YCu3Ga2 [P63/mmc], (10-10) surface by ML-r²SCAN → work function 4.04 eV
monoclinic AgCd$_2$InS$_4$ [Cm, #8], sulfur vacancy by ML-r2SCAN+rVV10 with HSE06 band edges (remark: further charges may be stable) → transition level above valence band (0/-1) 1.29 eV
orthorhombic CsNaMoO$_4$·2H$_2$O (001) surface [P2$_1$2$_1$2$_1$, #19], from the bulk band edges by ML-HSE → ionization potential 7.77 eV
monoclinic KSb [P2$_1$/c, #14], substitutional tin on the antimony site by ML-HSE (remark: further charges may be stable) → transition level above valence band (0/-1) 0.82 eV
a-TiPAlO$_x$ (Ti:P:Al = 46:32:22) by ML-r2SCAN+rVV10 (remark: a learned potential made the glass) → formation energy -3.00 eV/atom
Pd(100)–single-layer GaS interface by ML-r2SCAN+rVV10 with HSE06 band edges (remark: this method failed a lab check) → electron barrier 1.15 eV
monoclinic Tb$_6$HgSe$_4$ (13$\bar{2}$) surface [C2/m, #12] by ML-r2SCAN+rVV10 → work function 3.09 eV
amorphous SiO2/HfO2 with an oxide layer of 75% C and 25% Ti by ML-r²SCAN (remark: a learned potential made the glass; this method failed a lab check; the HfO2 is largely crystalline) → threshold shift -0.407 V
β-Al0.75Ga1.25O3/β-Al1.5Ga0.5O3 on β-AlIn0.25Ga0.75O3(001) by an ML model of a dielectric-dependent hybrid + spin-orbit coupling (remark: this method failed a lab check) → hole barrier from the first layer into the second 0.23 eV
C2/c YNbO4(010) on Fd-3m Si(111), fit 2 by ML-r2SCAN+rVV10 (remark: this method failed a lab check) → work of separation 1.30 J/m²
orthorhombic Sr$_2$Sc$_2$Sn$_2$O [Fmm2, #42] by ML-r²SCAN → formation energy -1.49 eV per atom
Ni4Ag3 [R-3m], (0001) surface by ML-r²SCAN → work function 4.40 eV